A fitted model's guesses for possibly hypothetical materials (not calculations).

Formula	Symmetry	Functional	Unscreened plasma energy of free electrons [eV]
Hf2SnAs3Rh6	I4/m, no. 87	ML-r2SCAN meta-GGA	2.8
Ta3Zn2In8As2	I-4m2	ML-r2SCAN meta-GGA	3.0